Properties predicted by machine learning for materials that may not exist (not simulated directly).

We ran ML-r2SCAN meta-GGA on CoMoPd2 in Cmmm, orthorhombic and found that its rms Fermi velocity is 4.12 ×10⁵ m/s. We ran ML-r2SCAN meta-GGA on Cu8Ge2Si in C2/m, monoclinic and found that its rms Fermi velocity is 8.7 ×10⁵ m/s. We ran ML-r2SCAN meta-GGA on Y8Ga2Cu2Ni3 in Pm, monoclinic and found that its rms Fermi velocity is 2.20 ×10⁵ m/s. When TiFeNiSi in F-43m, cubic is calculated with ML-r2SCAN meta-GGA, the rms Fermi velocity is 2.60 ×10⁵ m/s. We ran ML-r2SCAN+rVV10 on Li4Ca9La12Y6Sb in Cmc2_1, orthorhombic and found that its rms Fermi velocity is 1.65 ×10⁵ m/s. We ran ML-r2SCAN meta-GGA on La3Al3Ge2 in Cmcm, orthorhombic and found that its rms Fermi velocity is 3.17 ×10⁵ m/s. When ordered Ba0.5Ca0.5PtGa2 in Amm2, orthorhombic is calculated with ML-r2SCAN meta-GGA, the rms Fermi velocity is 5.71 ×10⁵ m/s. We ran ML-r2SCAN meta-GGA on Y2Fe2Ga2CN in C2/c, monoclinic and found that its rms Fermi velocity is 2.82 ×10⁵ m/s. When LaPd6Sn in P4/mmm is calculated with ML-r2SCAN meta-GGA, the rms Fermi velocity is 6.31 ×10⁵ m/s. We ran ML-r2SCAN meta-GGA on AlVCoRh in P4/mbm and found that its rms Fermi velocity is 2.47 ×10⁵ m/s. When Ba3AgAl4 in Pmmn, orthorhombic is calculated with ML-r2SCAN meta-GGA, the rms Fermi velocity is 3.66 ×10⁵ m/s. We ran ML-r2SCAN meta-GGA on Sr2Pd4As3 in I-4m2, tetragonal and found that its rms Fermi velocity is 4.73 ×10⁵ m/s. When MgFeGa2 in Cmcm is calculated with ML-r2SCAN meta-GGA, the rms Fermi velocity is 4.51 ×10⁵ m/s. We ran ML-r2SCAN+rVV10 on Hf2TeS2 in R-3m, rhombohedral and found that its rms Fermi velocity is 4.47 ×10⁵ m/s. When Co5Ni6Pd in Immm, orthorhombic is calculated with ML-r2SCAN meta-GGA, the rms Fermi velocity is 4.62 ×10⁵ m/s. When Ta3V in P4_2/mnm, tetragonal is calculated with ML-r2SCAN meta-GGA, the rms Fermi velocity is 1.88 ×10⁵ m/s. We ran ML-r2SCAN meta-GGA on Sr2Zn4In3Ga in P-4m2 and found that its rms Fermi velocity is 8.9 ×10⁵ m/s. We ran ML-r2SCAN meta-GGA on Y2TiIr3Si4 in P-4m2 and found that its rms Fermi velocity is 4.10 ×10⁵ m/s. When Nb2VNi4P4 in Immm, orthorhombic is calculated with ML-r2SCAN meta-GGA, the rms Fermi velocity is 2.22 ×10⁵ m/s. We ran ML-r2SCAN meta-GGA on Sr2Pd4GaSn3 in P-3m1, trigonal and found that its rms Fermi velocity is 6.55 ×10⁵ m/s. We ran ML-r2SCAN meta-GGA on Bi2Ni2Al3 in Cmcm, orthorhombic and found that its rms Fermi velocity is 6.40 ×10⁵ m/s. We ran ML-r2SCAN meta-GGA on NbAl3In2 in Imma and found that its rms Fermi velocity is 5.24 ×10⁵ m/s. When Sc8P3OS4 in R-3m, rhombohedral is calculated with ML-r2SCAN meta-GGA, the rms Fermi velocity is 4.97 ×10⁵ m/s. When Cu4Sb3Pt4Au2 in Cmcm, orthorhombic is calculated with ML-r2SCAN meta-GGA, the rms Fermi velocity is 5.99 ×10⁵ m/s.